SiTiGa₆(1 0 0) slab (space group No. 123); ML-r2SCAN; surface energy per unit area 0.78 J m⁻²
gallium palladium sulfide GaPd₇S₂ (space group No. 1), (1 0 1) slab; ML-r2SCAN; surface energy per unit area 1.04 J m⁻²